Estimated by a model fitted to DFT

## film of Nd<sub>2</sub>O<sub>2</sub>Se (0001) on AgCd<sub>2</sub>GaS<sub>4</sub> (010)
ML-predicted r²SCAN+rVV10 results
interfacial work of separation: 0.9 J/m^2

## film of Pt<sub>2</sub>Ge<sub>3</sub> (001) on body-centered cubic W (110)
ML-predicted r²SCAN+rVV10 results
interfacial work of separation: 3.7 J/m^2